BaHf₀.₇₅Ti₀.₂₅O₃/KNbO₃ heterojunction on a (001) SrTiO₃ substrate by an ML model of a dielectric-dependent hybrid with spin–orbit coupling (remark: this method failed a lab check) -> valence-band edge of BaHf₀.₇₅Ti₀.₂₅O₃ above that of KNbO₃ -0.07 eV
β-Al0.25In0.5Ga1.25O3/β-Al1.5Ga0.5O3 on β-AlGaO3(−201) by an ML model of a dielectric-dependent hybrid with spin–orbit coupling (remark: this method failed a lab check) -> valence-band edge of β-Al₀.₂₅In₀.₅Ga₁.₂₅O₃ above that of β-Al₁.₅Ga₀.₅O₃ 0.85 eV
β-Al₁.₅In₀.₅O₃/β-Al₀.₇₅Ga₁.₂₅O₃ heterojunction on a (001) β-Al₁.₂₅Ga₀.₇₅O₃ substrate by an ML model of a dielectric-dependent hybrid with spin–orbit coupling (remark: this method failed a lab check) -> valence-band edge of β-Al₁.₅In₀.₅O₃ above that of β-Al₀.₇₅Ga₁.₂₅O₃ -0.09 eV
BaTi0.75Ge0.25O3/CaSnO3 on LSAT(001) by an ML model of a dielectric-dependent hybrid with spin–orbit coupling (remark: this method failed a lab check) -> valence-band edge of BaTi₀.₇₅Ge₀.₂₅O₃ above that of CaSnO₃ 1.02 eV
KTaO3/SrSnO3 on LaScO3(001) by an ML model of a dielectric-dependent hybrid with spin–orbit coupling (remark: this method failed a lab check) -> valence-band edge of KTaO₃ above that of SrSnO₃ 0.53 eV
β-Al₀.₅Ga₁.₅O₃/β-AlIn₀.₅Ga₀.₅O₃ heterojunction on a (010) β-Al₁.₂₅In₀.₂₅Ga₀.₅O₃ substrate by an ML model of a dielectric-dependent hybrid with spin–orbit coupling (remark: this method failed a lab check) -> valence-band edge of β-Al₀.₅Ga₁.₅O₃ above that of β-AlIn₀.₅Ga₀.₅O₃ 0.08 eV
NaSbO₃/PbSn₀.₅Ti₀.₅O₃ heterojunction on a (001) NaNbO₃ substrate by an ML model of a dielectric-dependent hybrid with spin–orbit coupling (remark: this method failed a lab check) -> valence-band edge of NaSbO₃ above that of PbSn₀.₅Ti₀.₅O₃ -1.81 eV
β-Al0.5Ga1.5O3/β-Al1.25In0.25Ga0.5O3 on β-AlGaO3(010) by an ML model of a dielectric-dependent hybrid with spin–orbit coupling (remark: this method failed a lab check) -> valence-band edge of β-Al₀.₅Ga₁.₅O₃ above that of β-Al₁.₂₅In₀.₂₅Ga₀.₅O₃ 0.20 eV
BaHf₀.₅Ti₀.₅O₃/Ba₀.₅Sr₀.₅Zr₀.₇₅Sn₀.₂₅O₃ heterojunction on a (001) Ba₀.₅Pb₀.₅Sn₀.₅Ti₀.₅O₃ substrate by an ML model of a dielectric-dependent hybrid with spin–orbit coupling (remark: this method failed a lab check) -> valence-band edge of BaHf₀.₅Ti₀.₅O₃ above that of Ba₀.₅Sr₀.₅Zr₀.₇₅Sn₀.₂₅O₃ 0.43 eV
PbHf₀.₅Ge₀.₅O₃/Ba₀.₅Pb₀.₅HfO₃ heterojunction on a (001) Ba₀.₅Sr₀.₅HfO₃ substrate by an ML model of a dielectric-dependent hybrid with spin–orbit coupling (remark: this method failed a lab check) -> valence-band edge of PbHf₀.₅Ge₀.₅O₃ above that of Ba₀.₅Pb₀.₅HfO₃ 0.24 eV
β-Al₀.₂₅In₀.₂₅Ga₁.₅O₃/β-Al₁.₅In₀.₂₅Ga₀.₂₅O₃ heterojunction on a (010) β-Al₁.₂₅In₀.₂₅Ga₀.₅O₃ substrate by an ML model of a dielectric-dependent hybrid with spin–orbit coupling (remark: this method failed a lab check) -> valence-band edge of β-Al₀.₂₅In₀.₂₅Ga₁.₅O₃ above that of β-Al₁.₅In₀.₂₅Ga₀.₂₅O₃ 0.24 eV
BaZrO₃/Sr₀.₅Pb₀.₅HfO₃ heterojunction on a (001) BaZrO₃ substrate by an ML model of a dielectric-dependent hybrid with spin–orbit coupling (remark: this method failed a lab check) -> valence-band edge of BaZrO₃ above that of Sr₀.₅Pb₀.₅HfO₃ -0.88 eV